Estimates, from a fitted model

# ML-estimated band gap [electron volts]; ML-estimated characteristic Debye temperature [K]; ML-estimated temperature of fusion [K]; ML-estimated bulk modulus [GPa]; ML-estimated linear thermal expansion coefficient [10⁻⁶/K]
Ba0.4Mg0.6SrMo2O8 (I4_1/a): 4.31 349 1600 66 11.6
Fe1.7Ni0.3O3: 1.99 569 1700 205 9.3
CsDyGeSe4 (P212121): 2.22 162 1200 21.0 18.6
Na0.27K0.73AsSe2: 1.92 167 700 17.2 30.4
HfSTe: 0.69 193 1700 35.5 12.1
Pb2CoSe6H6: 1.68 173 690 24.8 19.2
NbTbS4: 1.62 292 1600 81 10.7
Cu1.95ZnGe0.0925Te0.2775Si0.64Se4: 1.66 257 1200 67 10.0
Ge2Bi2Te2Se3: 0.45 179 870 44.5 15.8
La2Ga0.33SbS4.25Ni0.75: 1.05 283 1600 66 12.4
NaLiSnS3: 2.74 243 900 25.9 18.7
Er3Al4.3In0.7O12: 5.90 589 2100 191 7.1
Na4Al3.96Ga0.04Si19: 0.81 483 1100 73 9.0
Ni2Zn3O6: 1.10 419 1500 177 9.2
CsScSe2: 2.38 226 1600 41.7 16.9
LiSbP2S6: 2.42 223 770 20.7 17.7
LaNd2ClO4: 4.53 331 2100 88 13.1
Li0.12K2.88Nd3P4S16: 3.05 243 1200 28.4 19.2
PV2AgSe10: 1.06 168 800 23.1 17.7
Cs2Se: 3.26 114 920 13.8 34.9
Li0.05Na4.95CoHO4: 2.18 374 1000 47.6 22.4
Ca3Cs6Sb2Br18: 2.98 139 970 15.9 31.2
Ho1.6Y0.4Ge2O7: 5.34 448 1900 152 4.5
Fe2O2.1Se0.9: 1.12 337 1300 88 14.8